Predictions of a model fitted to DFT (not first-principles results)

We ran ML-r2SCAN+SOC on Ag<sub>2</sub>B<sub>7</sub>CsK<sub>4</sub>O<sub>14</sub> (space group P-1) and found that its CB spin-splitting coefficient α is 0.0000 eV Å.

When O<sub>4</sub>Ra<sub>3</sub>Sr (space group Cmmm) is calculated with ML-r2SCAN+SOC, the CB spin-splitting coefficient α is 0.0000 eV Å.

We ran ML-r2SCAN+SOC on F<sub>4</sub>K<sub>2</sub>OTe (space group Cmcm) and found that its CB spin-splitting coefficient α is 0.0000 eV Å.

When C<sub>12</sub>H<sub>11</sub>BrO<sub>4</sub>Ge (space group P-1) is calculated with ML-r2SCAN+SOC, the CB spin-splitting coefficient α is 0.0000 eV Å.

When AgBr<sub>6</sub>CdRh (space group P-31c) is calculated with ML-r2SCAN+SOC, the CB spin-splitting coefficient α is 0.0000 eV Å.

We ran ML-r2SCAN+SOC on Cl<sub>2</sub>Cs<sub>3</sub>F (space group P-3m1) and found that its CB spin-splitting coefficient α is 0.0000 eV Å.

When AgGaSe<sub>4</sub>Zn<sub>2</sub> (space group C2/c) is calculated with ML-r2SCAN+SOC, the CB spin-splitting coefficient α is 0.0770 eV Å.

When C14H12F2N2O3 (space group P-1) is calculated with ML-r2SCAN+SOC, the CB spin-splitting coefficient α is 0.0000 eV Å.

We ran ML-r2SCAN+SOC on ClH<sub>2</sub>La<sub>2</sub>P (space group P-3m1) and found that its CB spin-splitting coefficient α is 0.0000 eV Å.

When Na<sub>6</sub>OSe<sub>2</sub> (space group P2<sub>1</sub>) is calculated with ML-r2SCAN+SOC, the CB spin-splitting coefficient α is 0.0641 eV Å.

When La<sub>2</sub>O<sub>14</sub>SrTe<sub>5</sub> (space group C2/m) is calculated with ML-r2SCAN+SOC, the CB spin-splitting coefficient α is 0.0000 eV Å.

When RbSeO2Cl (space group P21/m) is calculated with ML-r2SCAN+SOC, the CB spin-splitting coefficient α is 0.0000 eV Å.